antifluorite dilithium oxide, Eu$_{Li}$, in the growth regime where the defect forms most readily
functional: ML-r2SCAN with HSE06 band edges
remark: further charges may be stable
defect formation energy at the valence band maximum (q = +2): -3.15 eV

HfSnO$_4$ (P-1), V$_{Hf}$, in the growth regime where the defect forms most readily
functional: ML-r2SCAN with HSE06 band edges
remark: further charges may be stable
defect formation energy at the valence band maximum (q = +2): 5.41 eV

ordered Ba$_{0.5}$Sr$_{0.5}$O (P3$_1$21), O$_{i}$, in the growth regime where the defect forms most readily
functional: ML-r2SCAN with HSE06 band edges
remark: further charges may be stable
defect formation energy at the valence band maximum (q = +2): 1.03 eV

dipotassium ditungstate (P-1), V$_{O}$, in the growth regime where the defect forms most readily
functional: ML-r2SCAN with HSE06 band edges
remark: further charges may be stable
defect formation energy at the valence band maximum (q = +2): -4.80 eV

MgCd$_2$Te$_2$O (Cmc2$_1$), Cr$_{Mg}$, in the growth regime where the defect forms most readily
functional: ML-r2SCAN+rVV10 with HSE06 band edges
remark: further charges may be stable
defect formation energy at the valence band maximum (q = +2): 0.26 eV

calcium metagermanate (P-1), O$_{i}$, in the growth regime where the defect forms most readily
functional: ML-r2SCAN with HSE06 band edges
remark: further charges may be stable
defect formation energy at the valence band maximum (q = +2): 0.77 eV

Sr$_4$Ta$_2$O$_9$ (P2$_1$/c), Ta$_{i}$, in the growth regime where the defect forms most readily
functional: ML-r2SCAN with HSE06 band edges
remark: further charges may be stable
defect formation energy at the valence band maximum (q = +2): -3.35 eV

LiN$_2$ (Pnma), O$_{N}$, in the growth regime where the defect forms most readily
functional: ML-r2SCAN with HSE06 band edges
remark: further charges may be stable
defect formation energy at the valence band maximum (q = +2): 0.51 eV

Sr4SbAsO (I4mm), Ge on As's site, in the growth that favours it most
functional: ML-r2SCAN+rVV10 with HSE06 band edges
remark: further charges may be stable
defect formation energy at the valence band maximum (q = +2): 0.81 eV

Zn2SnSe4 (I-4), V on Sn's site, in the growth that favours it most
functional: ML-r2SCAN+rVV10 with HSE06 band edges
remark: further charges may be stable
defect formation energy at the valence band maximum (q = +2): 1.18 eV

KLaO2 (R-3m), O vacancy, in the growth that favours it most
functional: ML-r2SCAN with HSE06 band edges
remark: further charges may be stable
defect formation energy at the valence band maximum (q = +2): -5.16 eV

magnesium silicon arsenide (I-42d), Si$_{Mg}$, in the growth regime where the defect forms most readily
functional: ML-r2SCAN with HSE06 band edges
remark: further charges may be stable
defect formation energy at the valence band maximum (q = +2): -0.31 eV